# Approximate values from a learned model for materials that may not exist

When Sc2U2MnPd16 [R3m] is calculated with ML-DFT-r2SCAN, the shear elastic modulus is 58 GPa.